Output of a DFT surrogate for possibly hypothetical materials (not first-principles results).

| crystal | functional | density [g/cm³] |
|---|---|---|
| a-Si0.66Y0.26Ti0.08O1.87 | an ML model of a learned potential | 3.0 |
| a-Y0.51Al0.49Ox | an ML model of a learned potential | 4.2 |
| amorphous Sb15Y24Te39Se22 | an ML model of a learned potential | 5.3 |
| amorphous silicon lanthanum titanium oxynitride (Si0.73La0.2Ti0.07O1.655N0.164) | an ML model of a learned potential | 3.2 |
| amorphous Sb63Al37 oxide | an ML model of a learned potential | 4.1 |
| a-Si0.41Sr0.36Y0.23O1.52 | an ML model of a learned potential | 3.9 |
| a-La0.49Si0.41Y0.1O1.71 | an ML model of a learned potential | 4.8 |
| amorphous Ti64Si36 oxide | an ML model of a learned potential | 3.3 |
| amorphous As75Y25 oxynitride with 14% N | an ML model of a learned potential | 4.3 |
| amorphous Sb22Ge19Se59 | an ML model of a learned potential | 4.8 |
| amorphous Ga39La37Al24 oxide | an ML model of a learned potential | 4.8 |
| a-Si0.51Sr0.32Al0.17O1.59 | an ML model of a learned potential | 3.1 |
| amorphous Ga66La27Ti7 oxynitride with 36% N | an ML model of a learned potential | 5.1 |
| amorphous As49La37Mo14 oxynitride with 23% N | an ML model of a learned potential | 5.1 |
| amorphous Sb74La15Sc11 oxide | an ML model of a learned potential | 4.7 |
| glassy 76.5SiO₂·18.5Al₂O₃·4.9Y₂O₃ | an ML model of a learned potential | 2.6 |